Task: estimate the ML-r2SCAN+rVV10 result for the ZrS$_2$ monolayer/Zr(0001) interface.
Answer: unrelaxed separation energy per unit area 3.3 J/m2

Task: estimate the ML-r2SCAN+rVV10 result for the MoS$_2$ monolayer/In(001) interface.
Answer: unrelaxed separation energy per unit area 0.4 J/m2

Task: estimate the ML-r2SCAN+rVV10 result for the PtTe$_2$ monolayer/HfSiS interface.
Answer: unrelaxed separation energy per unit area 0.3 J/m2

Q: What does ML-r2SCAN+rVV10 give for the PdSe$_2$ monolayer/Ta$_2$Se interface?
A: The unrelaxed separation energy per unit area is 0.4 J/m2.

Task: estimate the ML-r2SCAN+rVV10 result for the PtS$_2$ monolayer/AuIn$_2$(111) interface.
Answer: unrelaxed separation energy per unit area 0.6 J/m2

Task: estimate the ML-r2SCAN+rVV10 result for the HfS$_2$ monolayer/Rh(100) interface.
Answer: unrelaxed separation energy per unit area 2.0 J/m2

Task: estimate the ML-r2SCAN+rVV10 result for the Bi$_2$Te$_3$ monolayer/ZrTe$_2$ interface.
Answer: unrelaxed separation energy per unit area 0.3 J/m2

Q: What does ML-r2SCAN+rVV10 give for the MoSi$_2$N$_4$ monolayer/TaC(100) interface?
A: The unrelaxed separation energy per unit area is 0.5 J/m2.

Task: estimate the ML-r2SCAN+rVV10 result for monolayer ZrS3 on Mo(110).
Answer: unrelaxed separation energy per unit area 5.0 J/m2

Task: estimate the ML-r2SCAN+rVV10 result for the BiOI monolayer/NiTe$_2$ interface.
Answer: unrelaxed separation energy per unit area 0.2 J/m2

Task: estimate the ML-r2SCAN+rVV10 result for the MoSSe monolayer (S side down)/NiTe$_2$ interface.
Answer: unrelaxed separation energy per unit area 0.3 J/m2

Q: What does ML-r2SCAN+rVV10 give for monolayer WS2 on ZrSiSe?
A: The unrelaxed separation energy per unit area is 0.3 J/m2.

Task: estimate the ML-r2SCAN+rVV10 result for the MoSSe monolayer (S side down)/Sb(0001) interface.
Answer: unrelaxed separation energy per unit area 0.3 J/m2

Task: estimate the ML-r2SCAN+rVV10 result for monolayer WSi2N4 on Ag(110).
Answer: unrelaxed separation energy per unit area 0.4 J/m2

Task: estimate the ML-r2SCAN+rVV10 result for the WSe$_2$ monolayer/TaC(100) interface.
Answer: unrelaxed separation energy per unit area 0.6 J/m2

Task: estimate the ML-r2SCAN+rVV10 result for the MoSi$_2$N$_4$ monolayer/NbS$_2$ interface.
Answer: unrelaxed separation energy per unit area 0.3 J/m2

Q: What does ML-r2SCAN+rVV10 give for monolayer SnO on MoSi2(110)?
A: The unrelaxed separation energy per unit area is 1.3 J/m2.

Q: What does ML-r2SCAN+rVV10 give for monolayer SnSe2 on Bi(01-12)?
A: The unrelaxed separation energy per unit area is 0.4 J/m2.

Task: estimate the ML-r2SCAN+rVV10 result for monolayer SnS2 on Bi(01-12).
Answer: unrelaxed separation energy per unit area 0.3 J/m2

Task: estimate the ML-r2SCAN+rVV10 result for the BiOCl monolayer/Tl(10$\bar{1}$0) interface.
Answer: unrelaxed separation energy per unit area 0.3 J/m2

Task: estimate the ML-r2SCAN+rVV10 result for monolayer HfSe2 on AuIn2(111).
Answer: unrelaxed separation energy per unit area 0.5 J/m2

Q: What does ML-r2SCAN+rVV10 give for the PtSe$_2$ monolayer/VSe$_2$ interface?
A: The unrelaxed separation energy per unit area is 0.3 J/m2.

Task: estimate the ML-r2SCAN+rVV10 result for the SnSe$_2$ monolayer/Sb(0001) interface.
Answer: unrelaxed separation energy per unit area 0.3 J/m2

Task: estimate the ML-r2SCAN+rVV10 result for the PtSe$_2$ monolayer/MoSi$_2$(110) interface.
Answer: unrelaxed separation energy per unit area 1.1 J/m2